Properties predicted by machine learning for real and hypothetical materials:

We ran ML-r2SCAN+rVV10 on C6H6BNO4 [P21/c, #14] and found that its electron effective mass is 5.4 m_e.
When Sc2Fe4Rh3C3 [C2/c, #15] is calculated with ML-DFT (r2SCAN), the plasma frequency is 1.90 eV.
We ran ML-DFT (r2SCAN) on crystalline ZrSb deposited on a-Al2O3, with 4.5 interfacial O atoms per nm² (remark: a learned potential made the glass; this method failed a lab check) and found that its effective work function is 4.13 eV.
We ran ML-DFT (r2SCAN) on an isolated Ti impurity in ruthenium [P63/mmc, #194] and found that its heat of solution from its element is -1.09 eV.
We ran ML-r2SCAN+U+rVV10 on Zr3Al2V4Fe3F39 [C2/m, #12] and found that its hole mass is 28.9 m_e.
When RbCaHg2AsSe5 [P-1, #2] is calculated with ML-DFT (r2SCAN), the formation energy is -0.81 eV/atom.
When the (001) surface plane of YCuGa [C2/m, #12] is calculated with ML-DFT (r2SCAN), the surface energy is 1.24 J/m2.
We ran ML-r2SCAN, from the Fermi surface on Ru2Ga [Pnma, #62] and found that its mean plasma frequency is 3.65 eV.
We ran ML-DFT (r2SCAN) on the (10-13) surface plane of HfNbC4 [P6/mmm, #191] and found that its work function is 3.86 eV.
We ran ML-hybrid DFT (HSE06) on MgZn2Te3 [P42/mnm, #136] and found that its predicted band gap is 2.55 eV.
We ran ML-DFT (r2SCAN) on Zr3Rh2In [P4/mmm, #123] and found that its plasma frequency is 4.02 eV.
We ran ML-r2SCAN+rVV10 on amorphous La59Hf28Ti13 oxide (remark: a learned potential made the glass) and found that its Young's modulus is 97 GPa.
We ran ML-DFT (r2SCAN) on CdTe(110) covered by MoNi4 and found that its interface energy is 1.20 J/m².
We ran an ML model of the study of a defect (r2SCAN+rVV10, against HSE06's band edges) on O_i in Be5Zn2Te2S5 [P1, #1] (remark: further charges may be stable) and found that its defect's formation energy in mid-gap, under the growth that favours it is 2.77 eV.
When La3Zn2Ga2 [C2/m, #12] is calculated with ML-DFT (r2SCAN), the plasma frequency is 2.73 eV.
When CsBa(BH4)3 [P21212, #18] is calculated with ML-DFT (r2SCAN), the bulk modulus is 13.3 GPa.